triclinic NbNOF₆ (P1̄)
functional: ML-r2SCAN+rVV10
enthalpy of formation: -2.5 eV atom⁻¹

monoclinic Ba₂Mg₄Zn₆Cl₃F₂₁ (P2₁/m)
functional: ML-r²SCAN
optical permittivity ε_opt: 2.4

amorphous Hf0.7B0.3O1.85 on GaN
functional: ML-r2SCAN with hybrid band edges
remark: a learned potential made the glass; this method failed a lab check
conduction-edge offset (insulator relative to the semiconductor): 2.4 eV

monoclinic Mn₅Tl₄TcSn₂Po₁₂ (C2/m)
functional: ML-HSE
estimated bandgap: 0.1 eV